Estimates for ideal, clean interfaces

Crystal & Functional & Remark & Result \\
\hline
film of cubic SiC₂N₄(100) on monoclinic Y₂GeO₅(10-1) & surrogate r2SCAN+rVV10 & - & work per unit area to separate the interface into two free surfaces 1.09 J m⁻² \\
film of orthorhombic FeAl₆(100) on cubic BP(110) & surrogate r2SCAN+rVV10 & this method failed a lab check: work of separation & work per unit area to separate the interface into two free surfaces 1.87 J m⁻² \\
film of tetragonal Ba₂HfS₄(001) on α-GaGeTe(0001) & surrogate r2SCAN+rVV10 & - & work per unit area to separate the interface into two free surfaces 0.28 J m⁻² \\
Co(0001) on Pd-ended PdCoO2(0001) (delafossite structure) & surrogate r2SCAN+rVV10 & this method has passed no lab check, and failed one on pairs that react & reversible work per unit area to separate the interface into two free surfaces 4.91 J m⁻² \\
R-3m RbLaO2(10-14) on I222 Ag2BaSnSe4(001) & surrogate r2SCAN+rVV10 & - & work per unit area to separate the interface into two free surfaces 0.47 J m⁻² \\
film of cubic TbHg(111) on cubic PrB₆(111) & surrogate r2SCAN+rVV10 & - & work per unit area to separate the interface into two free surfaces 2.23 J m⁻² \\
film of cubic Ir(100) on L12 NbRh₃(110) & surrogate r2SCAN+rVV10 & - & work per unit area to separate the interface into two free surfaces 5.9 J m⁻² \\
film of CuAu-type NbIr(100) on hexagonal Hf₅Ge₃(10-11) & surrogate r2SCAN+rVV10 & - & work per unit area to separate the interface into two free surfaces 4.87 J m⁻² \\
film of C11b TaNi₂(001) on cubic ZrRu(110) & surrogate r2SCAN+rVV10 & - & work per unit area to separate the interface into two free surfaces 4.39 J m⁻² \\
film of inverse perovskite Ti₃InN(100) on hexagonal YCuO₂(11-20) & surrogate r2SCAN+rVV10 & this method failed a lab check: work of separation & work per unit area to separate the interface into two free surfaces 2.22 J m⁻² \\
film of tetragonal InBi(001) on MgCu2-type ZrW₂(100) & surrogate r2SCAN+rVV10 & - & work per unit area to separate the interface into two free surfaces 2.79 J m⁻² \\
film of L12 Ni₃Si(100) on hexagonal PdTe(10-11) & surrogate r2SCAN+rVV10 & - & work per unit area to separate the interface into two free surfaces 2.86 J m⁻² \\
film of hexagonal NbB₂(0001) on hexagonal NiSb(0001) & surrogate r2SCAN+rVV10 & - & work per unit area to separate the interface into two free surfaces 4.3 J m⁻² \\
film of rhombohedral CdCN₂(11-20) on tetragonal Cs₂HgO₂(110) & surrogate r2SCAN+rVV10 & - & work per unit area to separate the interface into two free surfaces 0.75 J m⁻² \\
Pm-3n V3Sb(100) on I4/m Ta4N5(001) & surrogate r2SCAN+rVV10 & - & work per unit area to separate the interface into two free surfaces 3.21 J m⁻² \\
film of distorted antiperovskite Ca₃AsN(100) on α-CaF₂(110) & surrogate r2SCAN+rVV10 & - & work per unit area to separate the interface into two free surfaces 1.27 J m⁻² \\